Estimated by a model fitted to DFT

{"compound": "Fm-3m LiBr (100)/I4_1/a BaWO4 (001) interface", "method": "ML-estimated r2SCAN+rVV10", "work per unit area to separate the interface into two free surfaces [J/m2]": 0.74}
{"compound": "P63/mcm Hf5Si3(10-11) on Pnma YScO3(001)", "method": "ML-estimated r2SCAN+rVV10", "remark": "this method failed a lab check: work of separation", "work per unit area to separate the interface into two free surfaces [J/m2]": 1.75}
{"compound": "R-3 CrI3 (0001)/R-3m RbTmO2 (0001) interface", "method": "ML-estimated r2SCAN+rVV10", "work per unit area to separate the interface into two free surfaces [J/m2]": 0.28}
{"compound": "P-6m2 NbN(10-10) on Fd-3m Fe3O4(110)", "method": "ML-estimated r2SCAN+rVV10", "work per unit area to separate the interface into two free surfaces [J/m2]": 1.87}
{"compound": "C222_1 Y3TaO7 (110)/P-3m1 Hf2N2S (0001) interface", "method": "ML-estimated r2SCAN+rVV10", "work per unit area to separate the interface into two free surfaces [J/m2]": 2.53}
{"compound": "Fm-3m Pt(100) on Pm-3m RuAl(110)", "method": "ML-estimated r2SCAN+rVV10", "work per unit area to separate the interface into two free surfaces [J/m2]": 4.78}
{"compound": "P42/n Nb3Si(100) on I-42m Zr3GeO8(001)", "method": "ML-estimated r2SCAN+rVV10", "remark": "this method failed a lab check: work of separation", "work per unit area to separate the interface into two free surfaces [J/m2]": 2.6}
{"compound": "P4_2/mnm TaO2 (110)/P6_3/mmc Re (0001) interface", "method": "ML-estimated r2SCAN+rVV10", "work per unit area to separate the interface into two free surfaces [J/m2]": 2.31}
{"compound": "Fe (110)/baddeleyite-type HfO2 (111) stack", "method": "ML-estimated r2SCAN+rVV10", "remark": "this method failed a lab check: a work of adhesion's change between two substrates", "reversible work per unit area to separate the interface into two free surfaces [J/m2]": 1.55}
{"compound": "Al (111)/V2C (111) stack", "method": "ML-estimated r2SCAN+rVV10", "remark": "this method has passed no lab check, and failed one on pairs that react", "reversible work per unit area to separate the interface into two free surfaces [J/m2]": 3.25}
{"compound": "Fm-3m KCl (100)/F-43m BeS (100) interface", "method": "ML-estimated r2SCAN+rVV10", "work per unit area to separate the interface into two free surfaces [J/m2]": 0.58}
{"compound": "P-6m2 MoP (0001)/Pnma YScO3 (110) interface", "method": "ML-estimated r2SCAN+rVV10", "remark": "this method failed a lab check: work of separation", "work per unit area to separate the interface into two free surfaces [J/m2]": 1.84}